Surrogate-model predictions

| formula | theory | remark | result |
|---|---|---|---|
| tetragonal Mo5Si3 (110)/tetragonal TiAl (101) stack | surrogate r²SCAN+rVV10 | - | work of separation per unit area 3.88 J/m^2 |
| face-centered cubic Al (111)/CuAu-type NbIr (101) stack | surrogate r²SCAN+rVV10 | - | work of separation per unit area 4.22 J/m^2 |
| P42/mnm MgF2(101) on Pnma SnSe(100) | surrogate r²SCAN+rVV10 | - | work of separation per unit area 0.28 J/m^2 |
| body-centered cubic Na (110)/cubic RuAl (100) stack | surrogate r²SCAN+rVV10 | - | work of separation per unit area 1.76 J/m^2 |
| C49 ZrSi2 (001)/tetragonal Mn2Au (001) stack | surrogate r²SCAN+rVV10 | - | work of separation per unit area 2.8 J/m^2 |
| Pm-3m MgPd(111) on P-6m2 TaN(11-20) | surrogate r²SCAN+rVV10 | - | work of separation per unit area 3.06 J/m^2 |
| hexagonal WN (0001)/chalcopyrite CuInTe2 (110) stack | surrogate r²SCAN+rVV10 | this method failed a lab check: work of separation | work of separation per unit area 2.26 J/m^2 |
| hexagonal Zr5Si3 (0001)/CaF2-type NiSi2 (111) stack | surrogate r²SCAN+rVV10 | - | work of separation per unit area 3.35 J/m^2 |
| Ta (110) on TiSi-terminated Ti5Si3 (0001) | surrogate r²SCAN+rVV10 | this method has passed no lab check, and failed one on pairs that react | interface separation energy 4.24 J/m^2 |
| tetragonal ZnGa2Te4 (001)/rhombohedral NaRhO2 (10-14) stack | surrogate r²SCAN+rVV10 | - | work of separation per unit area 1.17 J/m^2 |
| P63/mcm Ti5Si3(10-10) on Immm RbO(001) | surrogate r²SCAN+rVV10 | this method failed a lab check: work of separation | work of separation per unit area 0.46 J/m^2 |
| rhombohedral Ca2PI (0001)/trigonal BaMg2Sb2 (0001) stack | surrogate r²SCAN+rVV10 | - | work of separation per unit area 0.2 J/m^2 |
| cubic FeRh (110)/trigonal Zr5Te6 (11-20) stack | surrogate r²SCAN+rVV10 | - | work of separation per unit area 2.21 J/m^2 |
| tetragonal BaTiO3 (100)/tetragonal Cu2ZnSnSe4 (100) stack | surrogate r²SCAN+rVV10 | - | work of separation per unit area 0.51 J/m^2 |
| face-centered cubic Al (111)/orthorhombic BaAu2P4 (001) stack | surrogate r²SCAN+rVV10 | this method failed a lab check: work of separation | work of separation per unit area 1.63 J/m^2 |
| Fe2P-type Pd2Si (0001)/trigonal SnS2 (0001) stack | surrogate r²SCAN+rVV10 | this method failed a lab check: work of separation | work of separation per unit area 1.11 J/m^2 |
| rhombohedral Y2C (0001)/orthorhombic PtGe (001) stack | surrogate r²SCAN+rVV10 | - | work of separation per unit area 2.93 J/m^2 |
| trigonal Zr5Te6 (10-10)/hexagonal ZrB2 (0001) stack | surrogate r²SCAN+rVV10 | - | work of separation per unit area 2.53 J/m^2 |
| orthorhombic RuB2 (110)/hexagonal MoP (0001) stack | surrogate r²SCAN+rVV10 | - | work of separation per unit area 5.28 J/m^2 |
| Fm-3m NdSe(100) on P-3m1 Ag2F(01-11) | surrogate r²SCAN+rVV10 | - | work of separation per unit area 1.9 J/m^2 |
| cubic CoGa (110)/tetragonal Ni3P (110) stack | surrogate r²SCAN+rVV10 | - | work of separation per unit area 2.94 J/m^2 |
| Co (0001) on RhSi (110) | surrogate r²SCAN+rVV10 | this method has passed no lab check, and failed one on pairs that react | interface separation energy 3.38 J/m^2 |
| P63/mmc Ru(10-10) on P-6m2 MoC(10-10) | surrogate r²SCAN+rVV10 | - | work of separation per unit area 5.6 J/m^2 |
| Pnma Sr2Si(001) on Pbcm TlF(100) | surrogate r²SCAN+rVV10 | - | work of separation per unit area 0.5 J/m^2 |